A fitted model's guesses (not simulated directly).

ML-r2SCAN+rVV10 with HSE06 band edges run on P4/nmm HfSiS(001) on Cmc21 Y3GaO6(110) (remark: this method failed a lab check) finished: electron barrier = 3.1 eV
ML-HSE06 + SOC run on In0.25Al0.75P/In0.3125Ga0.6875As heterostructure on a (110) GaAs substrate (remark: this method failed a lab check) finished: electron barrier from the first layer into the second = -0.3 eV
ML-DFT-r2SCAN run on V3Sn3Y2 (space group R32), (01-12) surface finished: work function = 3.8 eV
ML-RPBE run on monoclinic Ba6CoZn4 (space group P2_1), (1 0 0) facet finished: adsorption energy of H by RPBE = -0.4 eV
ML-DFT-PBEsol run on orthorhombic GaSbTi6 (space group Amm2) finished: resistivity at 300 K = 110 μΩ cm
ML-r2SCAN, quasi-harmonic to first order run on RaNi3Au8F32 (space group Pm) finished: mean linear thermal expansion at 300 K by r2SCAN = 21 10⁻⁶/K
ML-DFT-HSE06 run on Sr4CrZnO8 (space group P4mm) finished: estimated band gap = 1.2 eV
ML-r2SCAN+rVV10 run on CsSi3BP4 (space group P21/m), (010) surface, from the bulk band edges finished: ionization potential = 3.4 eV
ML-r2SCAN+rVV10 run on Tl(0001) on a BaSO4(100) substrate (remark: this method failed a lab check) finished: work of separation = 0.3 J/m²
ML-DFT-HSE06 run on ScInTeO6 (space group P-31c) finished: estimated band gap = 4.4 eV
ML-DFT-r2SCAN run on Ir alloyed with Sb (T = 650 K) finished: free energy of segregation to grain boundaries = -1.0 eV
ML-DFT-r2SCAN run on BaZrN2 (space group P63/mmc) finished: mean electron mass = 0.3 electron masses
ML-DFT-r2SCAN run on a-HfO2 with a crystalline HfMo overlayer, interfacial oxygen 2 nm⁻² (remark: a learned potential made the glass; this method failed a lab check) finished: effective work function = 3.7 eV
ML-HSE06 + SOC run on AlAs0.6875Sb0.3125/In0.3125Ga0.6875As heterostructure on a (110) InP substrate (remark: this method failed a lab check) finished: electron barrier from the first layer into the second = -0.9 eV
ML-r2SCAN with HSE06 band edges run on monoclinic As4N6O (space group C2/c), antisite N on the O sublattice (remark: further charges may be stable) finished: transition level above valence band (+1/0) = 0.3 eV
ML-DFT-r2SCAN run on Sn2SeS3 (space group Cm), (010) surface finished: adsorption energy of Cl by r2SCAN = 0.0 eV
ML-DFT-r2SCAN run on tetragonal Al42Ca7Ni7VZn3 (space group P4/mmm) finished: bulk modulus = 86 GPa
ML-DFT-r2SCAN run on a-Hf0.59Ge0.41O2 (remark: a learned potential made the glass) finished: static dielectric constant = 14
ML-r2SCAN+U run on triclinic Ag2F6MgNi (space group P-1) (remark: without LO-TO splitting) finished: top optical phonon = 515 cm⁻¹
ML-HSE06 + SOC run on In0.1875Ga0.8125As0.125Sb0.875/Hg0.3125Cd0.6875S0.625Se0.375 heterostructure on a (110) GaSb substrate (remark: this method failed a lab check) finished: hole barrier from the first layer into the second = 1.4 eV
ML-r2SCAN+rVV10 with HSE06 band edges run on NiSb(10-11)/MgSiAs2(101) (remark: this method failed a lab check) finished: electron barrier = 1.0 eV
ML-r2SCAN with HSE06 band edges run on ZnSc2O4 (space group Fd-3m), Sn on Zn's site, in the growth that favours it most (remark: further charges may be stable) finished: formation energy with Fermi level in mid gap = -0.2 eV
ML-r2SCAN+rVV10 run on triclinic C12H12N10O10Se2Zn (space group P-1) finished: shear modulus = 8 GPa
ML-DFT-r2SCAN run on BiPaO4 (space group P-1) finished: electronic permittivity by r2SCAN = 5.5
ML-DFT-PBEsol run on orthorhombic Al2Cu3La (space group Cmmm), (0 1 0) facet finished: work function = 3.3 eV
ML-DFT-r2SCAN run on a-Al2O3 with a RuMo overlayer (remark: a learned potential made the glass; this method failed a lab check) finished: effective work function = 4.2 eV
ML-DFT-r2SCAN run on a-Si0.63B0.37 (remark: a learned potential made the glass) finished: density = 4.1 g/cm³
ML-DFT-r2SCAN run on Pd3Sn on a Ge(100) substrate finished: interface energy = 0.3 J/m²
ML-r2SCAN+rVV10 run on K(110) on a BaO(001) substrate (remark: this method failed a lab check) finished: work of separation = 0.2 J/m²
ML-r2SCAN+rVV10 on a learned potential's paths run on CaO (space group Fm-3m), Ca migration by the vacancy mechanism, charge: 2, path: the easiest finished: migration barrier = 2.0 eV
ML-DFT-r2SCAN run on rhombohedral Ba2CaPt9 (space group R-3m) finished: plasma frequency = 3.0 eV
ML-DFT-r2SCAN run on orthorhombic FeNb14Zr (space group Cmmm) finished: plasma frequency = 5.2 eV